Calculated results with some random noise added

Compound & Space group & System & Method & Remark & Result \\
\hline
anatase TiO2 & - & -5 state of vacancy-assisted Ga on Ti sites (with V_Ti) & approximate r2SCAN & The guest and the vacancy have formal charges of one sign, so they may repel, and be kept together only by the definition & rate-limiting migration barrier (along [0 1 0]) 1.55 eV \\
AlN & - & diffusing Ar interstitials in the 0 charge state, wurtzite & approximate r2SCAN & r2SCAN's barrier changed by +0.46 eV from the smaller supercell to the larger, so it may not be converged in the cell's size & migration barrier (within the (0 0 1) plane) 1.67 eV \\
bixbyite Y2O3 & - & 0 state of interstitial He & approximate r2SCAN & - & activation energy for migration (in all three dimensions) 0.58 eV \\
Si & Fd-3m & vacancy-mediated N diffusion, diamond-cubic, on Si's site, paired with a vacancy of Si, charge 0, unpaired electrons: 1 & approximate HSE06 & The program warned of excitonic_instability at the lowest form or on the highest hop, so an electronic state may not be the lowest & rate-limiting migration barrier (in all three dimensions) 3.2 eV \\
α-Al2O3 & - & Fe on the Al site paired with a Al vacancy carrying total charge -3, unpaired electrons: 5 & approximate r2SCAN & 1 of the search's elastic bands or relaxations gave no result, which could hide a lower path & migration barrier (in all three dimensions) 2.46 eV \\
monoclinic ZrO2 & - & Hf_Zr–V_Zr pair in charge state -4 & approximate r2SCAN & - & migration barrier (along [0 0 1]) 3 eV \\
Ge & Fd-3m & C migration by the vacancy mechanism, diamond-cubic, on Ge's site, paired with a vacancy of Ge, charge 0 & approximate r2SCAN & The final single points moved r2SCAN's barrier by -0.16 eV, so it depends on the k-points, or on which electronic state a run finds; At the lowest form or the saddle a carrier is only weakly bound, and spreads over much of the supercell & migration barrier (in all three dimensions) 1.97 eV \\
Sc2O3 & Ia-3 & vacancy-mediated germanium diffusion, bixbyite, on Sc's site, paired with a vacancy of Sc, charge -2 & approximate r2SCAN & - & migration barrier (in all three dimensions) 2.21 eV \\
YF3 & Pnma & interstitial Ca atom carrying total charge +2, orthorhombic & approximate r2SCAN & - & activation energy for migration (along [0 1 0]) 0.53 eV \\
BN & - & vacancy-assisted C on N sites (with V_N) [0], hexagonal & approximate r2SCAN & - & migration enthalpy (in all three dimensions) 5.84 eV \\
3C-SiC & - & vacancy-assisted O on C sites (with V_C) in the +2 charge state & approximate HSE06 & - & migration barrier (in all three dimensions) 5.12 eV \\
ZnS & - & 0 state of O_S with a neighbouring V_S, zinc-blende & approximate HSE06 & - & long-range migration barrier (in all three dimensions) 3.33 eV \\
C & - & Mo(i) in the 0 charge state, diamond-cubic & approximate r2SCAN & At the highest saddle the closed shell isn't the lowest electronic state & migration barrier (in all three dimensions) 4.32 eV \\
zinc-blende InP & - & Y_In + V_In complex with charge -3 & approximate HSE06 & - & migration enthalpy (in all three dimensions) 2.17 eV \\
monoclinic HfO2 & - & Fe in interstitial configuration in the 0 charge state, unpaired electrons: 2 & approximate r2SCAN & - & energy barrier for diffusion (excluding formation) (within the (1 0 0) plane) 1.76 eV \\
β-Ga2O3 & - & diffusing Mo interstitials in the +4 charge state, unpaired electrons: 2 & approximate HSE06 & r2SCAN's barrier changed by +0.31 eV from the smaller supercell to the larger, so it may not be converged in the cell's size; In r2SCAN a form with the displaced host atom further from the guest, or the host further rearranged, lies up to 0.3 eV below the lowest compact form & migration enthalpy (along [0 0 1]) 1.14 eV \\
CaF2 & Fm-3m & gold migration by the interstitial mechanism, fluorite-type, charge +1 & approximate HSE06 & - & migration energy (in all three dimensions) 1.4 eV \\
LaAlO3 & R-3c & Ca interstitial with charge +2, rhombohedral & approximate r2SCAN & - & migration energy (along [1 2 -1]) 1.37 eV \\
ZnO & P63mc & Mo migration by the interstitial mechanism, wurtzite, charge +3, unpaired electrons: 3 & approximate HSE06 & In r2SCAN a form with the displaced host atom further from the guest, or the host further rearranged, lies up to 0.2 eV below the lowest compact form & hopping barrier for long-range diffusion (within the (0 0 1) plane) 0.94 eV \\
rock-salt TaC & - & Co_Ta-V_Ta pair & approximate r2SCAN & The search reached its limit of time before it had tried every likely hop, so a lower path is likelier than usual; The lowest form has the vacancy as far from the guest as the definition allows, so they may repel, and be kept together only by the definition & hopping barrier for long-range diffusion (in all three dimensions) 4.1 eV \\
AlAs & F-43m & Br(i)(-1), zinc-blende & approximate HSE06 & - & hopping barrier for long-range diffusion (in all three dimensions) 0.82 eV \\